Surrogate-model predictions

ML-predicted r2SCAN+rVV10 predicts that R-3 ZnPtF6(01-12) on Pmc21 AlInN2(010) [wurtzite (10-10)] has an interface separation energy of 1.15 J m⁻².

ML-predicted r2SCAN+rVV10 gives Ce(111)/Zr-terminated SrZrO3(010) (orthorhombic perovskite type) (remark: this method failed a lab check: a work of adhesion's change between two substrates) a work of interfacial separation per unit area of 1.67 J m⁻².

ML-predicted r2SCAN+rVV10 predicts that ThRh3(111) on top of CoSi2(111) has an interface separation energy of 3.73 J m⁻².

ML-predicted r2SCAN+rVV10 gives Lu(10-10) on top of Nb(100) an interface separation energy of 3.25 J m⁻².

ML-predicted r2SCAN+rVV10 predicts that Zr(0001) on IrO2(101) (rutile structure) (remark: this method has passed no lab check, and failed one on pairs that react) has a work of interfacial separation per unit area of 6.42 J m⁻².

ML-predicted r2SCAN+rVV10 predicts that TiGa3(112) on top of HfO2(010) [Pbca] (remark: this method failed a lab check: work of separation) has an interface separation energy of 1.86 J m⁻².

ML-predicted r2SCAN+rVV10 gives monoclinic MoO2(10-1) on top of Sr4P2O(101) (remark: this method failed a lab check: work of separation) an interface separation energy of 1.19 J m⁻².

ML-predicted r2SCAN+rVV10 gives YRh2(111) on top of AgCl(100) (remark: this method failed a lab check: work of separation) an interface separation energy of 2.43 J m⁻².